Machine-learning estimates, not calculations

surrogate r2SCAN+rVV10 predicts that P4/nmm InBi(001) on Pnma PtSi(100) has an ideal work of separation of 1.46 J/m^2.
surrogate r2SCAN+rVV10 gives cubic RuAl(110) deposited on hexagonal LaCu2(0001) an ideal work of separation of 3.29 J/m^2.
surrogate r2SCAN+rVV10 gives trigonal Co2AlSi2(01-11) deposited on α-Ga(001) an ideal work of separation of 1.86 J/m^2.
surrogate r2SCAN+rVV10 predicts that Sr(001) on La2O3(0001) (A-type sesquioxide structure) (remark: this method failed a lab check: a work of adhesion's change between two substrates) has an ideal work of separation of 0.72 J/m^2.
surrogate r2SCAN+rVV10 gives P42/mnm FeF2(101) on Pnnm InS(010) an ideal work of separation of 0.98 J/m^2.
surrogate r2SCAN+rVV10 gives the Ru(0001)–TiSi-ended Ti5Si3(10−11) (Mn5Si3 structure) interface (remark: this method has passed no lab check, and failed one on pairs that react) an ideal work of separation of 4.56 J/m^2.
surrogate r2SCAN+rVV10 gives the CoAl(110)–Nb2C(01−11) (anti-CdI2 structure) interface (remark: this method has passed no lab check, and failed one on pairs that react) an ideal work of separation of 3.55 J/m^2.
surrogate r2SCAN+rVV10 predicts that TiSi2(001) (Fddd) deposited on β-PbF2(110) (remark: this method failed a lab check: work of separation) has an ideal work of separation of 1.14 J/m^2.